These calculated values have been blurred a little, so none is exact.

The short answer is that the approximate r²SCAN (Ansatz, on a learned potential's structure, mesh ang: 24, spin orbit: True) GB segregation energy E_seg per defect for a Σ3(112) grain boundary in W with H in hole 3 and Si for its tight atom is about -0.15 eV.
The approximate r²SCAN number for the 3D migration energy barrier E_m of interstitial bromine diffusion in bixbyite Sc₂O₃ (q = +1) is about 1.8 eV.
The short answer is that the approximate r²SCAN energy of segregation to the interface from within GaAs for Bi replacing As at the interface between In₀.₂₅Ga₀.₇₅As and the GaAs(001) substrate (sheet concentration of 0.78×10¹⁴ atoms/cm²) is -0.02 eV.
Property: n-type SBH; system: nickel disilicide/silicon(110), with Pt segregation (remark: this method failed its lab check); approximate r²SCAN with HSE06 band edges value: 0.5 eV.
Next is a (10-11) grain boundary in Ru with N in hole 2 and C in hole 3, where approximate r²SCAN puts the GB segregation energy E_seg per defect at -0.8 eV.
Applied to Li on Ga's site next to interstitial Li in wurtzite GaN (P63mc), approximate HSE gives the pair binding energy (positive if bound) for neutral defects as about 3.95 eV.
With the approximate HSE functional, the pair binding energy (positive if bound) for V(Si)′′′ + Oᵢ′′ -> (V(Si)–Oᵢ)′′′′′ for the vacancy-oxygen pair (V(Si)–Oᵢ) in beta-Si₃N₄ (remark: the host may rearrange around v_Si–O_i(-5); v_Si–O_i(-5) may not be converged; v_Si–O_i can rearrange into a lower defect; v_Si can rearrange into a lower defect; the host may rearrange around O_i(-2)) works out to -0.90 eV.
The short answer is that the approximate r²SCAN (0/+2) transition level above the valence band for the aluminum-nitrogen pair (Al(Sc)–N(O)) in cubic Sc₂O₃ (Ia-3, No. 206) is 0.98 eV.
The short answer is that the approximate r²SCAN pair binding energy (positive if bound) for Ga(Zn)• + V(O)× -> (Ga(Zn)–V(O))• for the gallium-vacancy pair (Ga(Zn)–V(O)) in InGaZnO₄ (P2/m, No. 10, compositionally ordered alloy) is about -0.59 eV.
The approximate r²SCAN+rVV10 prediction for the rigid work of separation of monolayer TiS3 on Sn(101) is about 0.20 J m-2.
The approximate r²SCAN value of the minimum energy found with respect to the nearest pair for charge +1 and defect–defect distance 3.23 Å for the nitrogen-silicon pair (N(O)–Si(Zn)) in zincite (ZnO) is about 0.58 eV.
As for orthorhombic Ca₃AsN(100) covered by cubic lead telluride (110), the conduction band offset ΔE_c (positive if lower in Ca₃AsN) with approximate r²SCAN+rVV10 with HSE06 band edges comes out at about -2.1 eV.
